Learned estimates of DFT results for known or invented materials:

When amorphous 92.5SiO2–7.5Al2O3 (mol%) is calculated with an ML model of a learned potential, the mass density (ρ) is 2.22 g/cc.
When amorphous Ge37Ga26Te37 is calculated with an ML model of a learned potential, the mass density (ρ) is 5.09 g/cc.
We ran an ML model of a learned potential on amorphous S42La34Ta24 oxynitride with 34% N and found that its mass density (ρ) is 5.67 g/cc.
We ran an ML model of a learned potential on amorphous Ga10Si5Te57S28 and found that its mass density (ρ) is 4.69 g/cc.
We ran an ML model of a learned potential on amorphous 61.1SiO2–22.2Y2O3–16.7Al2O3 (mol%) and found that its mass density (ρ) is 3.40 g/cc.
When amorphous 49.5SiO2–30.8SrO–9.9Al2O3–9.9TiO2 (mol%) is calculated with an ML model of a learned potential, the mass density (ρ) is 3.13 g/cc.
When amorphous La64Si36 oxynitride with 40% N is calculated with an ML model of a learned potential, the mass density (ρ) is 5.33 g/cc.
When amorphous 26.9Al2O3–46.2SiO2–16.2La2O3–10.8Ta2O5 (mol%) is calculated with an ML model of a learned potential, the mass density (ρ) is 4.32 g/cc.
We ran an ML model of a learned potential on amorphous Ga20Ge12Se68 and found that its mass density (ρ) is 4.30 g/cc.
When amorphous Sb28Ga10Ge12Te41Se9 is calculated with an ML model of a learned potential, the mass density (ρ) is 5.63 g/cc.
We ran an ML model of a learned potential on amorphous 33.3Al2O3–55.1SiO2–11.6La2O3 (mol%) and found that its mass density (ρ) is 3.26 g/cc.
When amorphous Zn65Si30Ti5 oxynitride with 21% N is calculated with an ML model of a learned potential, the mass density (ρ) is 3.71 g/cc.
When amorphous As26Ga14S60 is calculated with an ML model of a learned potential, the mass density (ρ) is 3.11 g/cc.
When amorphous As18Sb10Ge8Se55Te9 is calculated with an ML model of a learned potential, the mass density (ρ) is 4.55 g/cc.
We ran an ML model of a learned potential on amorphous 93.6SiO2–3.2La2O3–3.2Al2O3 (mol%) and found that its mass density (ρ) is 2.44 g/cc.
We ran an ML model of a learned potential on amorphous 69.1SiO2–26.2MgO–4.7Y2O3 (mol%) and found that its mass density (ρ) is 2.67 g/cc.
When amorphous Ge22Si10Se68 is calculated with an ML model of a learned potential, the mass density (ρ) is 3.61 g/cc.
When amorphous Si92La8 oxynitride with 40% N is calculated with an ML model of a learned potential, the mass density (ρ) is 3.01 g/cc.
When amorphous Si45La44Y11 oxide is calculated with an ML model of a learned potential, the mass density (ρ) is 4.63 g/cc.
We ran an ML model of a learned potential on amorphous Si76Sc19Mg5 oxide and found that its mass density (ρ) is 2.44 g/cc.
We ran an ML model of a learned potential on amorphous Si13Te87 and found that its mass density (ρ) is 5.24 g/cc.
We ran an ML model of a learned potential on amorphous Ge18As19Ga5Se58 and found that its mass density (ρ) is 4.24 g/cc.
When amorphous Si41As10Te49 is calculated with an ML model of a learned potential, the mass density (ρ) is 4.18 g/cc.
We ran an ML model of a learned potential on amorphous As44Mg29Sr27 oxide and found that its mass density (ρ) is 3.90 g/cc.
We ran an ML model of a learned potential on amorphous Sb33Se24Te43 and found that its mass density (ρ) is 5.72 g/cc.
When amorphous Ge6Te94 is calculated with an ML model of a learned potential, the mass density (ρ) is 5.75 g/cc.
We ran an ML model of a learned potential on amorphous Si7Sb3Se90 and found that its mass density (ρ) is 3.97 g/cc.
We ran an ML model of a learned potential on amorphous Si83Ta17 oxide and found that its mass density (ρ) is 3.02 g/cc.
We ran an ML model of a learned potential on amorphous Sb35As18S47 and found that its mass density (ρ) is 4.17 g/cc.
When amorphous Ge29Ga15Si8Se48 is calculated with an ML model of a learned potential, the mass density (ρ) is 4.48 g/cc.
When amorphous Ga9As5Te79S7 is calculated with an ML model of a learned potential, the mass density (ρ) is 5.48 g/cc.
We ran an ML model of a learned potential on amorphous Si0.72Ta0.28O1.161N0.653 and found that its mass density (ρ) is 4.20 g/cc.